Estimates for ideal, clean interfaces

C2/m TaTe2(20-1) on Cmcm Al2TiO5(010) was studied in surrogate r2SCAN+rVV10 (remark: this method failed a lab check: work of separation), where its ideal work of separation (W_sep) equals 0.36 J/m2.

a cubic HfN(100)/perovskite NdRhO3(100) junction was studied in surrogate r2SCAN+rVV10 (remark: this method failed a lab check: work of separation), where its ideal work of separation (W_sep) equals 3.54 J/m2.

Within surrogate r2SCAN+rVV10, a L12 CuAu3(111)/L12 HfIr3(111) junction is found to have an ideal work of separation (W_sep) of 3.79 J/m2.

Within surrogate r2SCAN+rVV10, an orthorhombic Ca2Si(001)/cubic Si(100) junction is found to have an ideal work of separation (W_sep) of 1.97 J/m2.

Within surrogate r2SCAN+rVV10, P6/mmm SrAg5(0001) on P63/mcm Ta5N6(0001) is found to have an ideal work of separation (W_sep) of 1.96 J/m2.

Within surrogate r2SCAN+rVV10, a hexagonal Hf5Ge3(10-11)/orthorhombic TiGe2(111) junction is found to have an ideal work of separation (W_sep) of 3.3 J/m2.

Within surrogate r2SCAN+rVV10, a monoclinic TaTe2(20-1)/fcc Cu(110) junction is found to have an ideal work of separation (W_sep) of 1.23 J/m2.

F-43m InP(110) on P21/m HfS3(001) was studied in surrogate r2SCAN+rVV10, where its ideal work of separation (W_sep) equals 0.24 J/m2.

a tetragonal PrOI(001)/tetragonal ZnGeAs2(100) junction was studied in surrogate r2SCAN+rVV10, where its ideal work of separation (W_sep) equals 0.24 J/m2.

a pyrochlore Bi2Ir2O7(100)/orthorhombic K2PtS2(001) junction was studied in surrogate r2SCAN+rVV10 (remark: this method failed a lab check: work of separation), where its ideal work of separation (W_sep) equals 0.88 J/m2.

a bcc V(110)/trigonal PtS2(0001) junction was studied in surrogate r2SCAN+rVV10 (remark: this method failed a lab check: work of separation), where its ideal work of separation (W_sep) equals 2.93 J/m2.

Within surrogate r2SCAN+rVV10, a tetragonal BaAl2Te4(100)/cubic KCl(100) junction is found to have an ideal work of separation (W_sep) of 0.17 J/m2.

Within surrogate r2SCAN+rVV10, a fcc Al(111)/ZrSi2-type HfGe2(010) junction is found to have an ideal work of separation (W_sep) of 2.17 J/m2.

a fcc Ni(100)/rhombohedral InF3(01-12) junction was studied in surrogate r2SCAN+rVV10 (remark: this method failed a lab check: work of separation), where its ideal work of separation (W_sep) equals 1.18 J/m2.

a cubic YMg(100)/rhombohedral Ba3As2O8(01-12) junction was studied in surrogate r2SCAN+rVV10 (remark: this method failed a lab check: work of separation), where its ideal work of separation (W_sep) equals 1.24 J/m2.

an oP10-CrB4(101)/B2 HoMg(110) junction was studied in surrogate r2SCAN+rVV10, where its ideal work of separation (W_sep) equals 3.3 J/m2.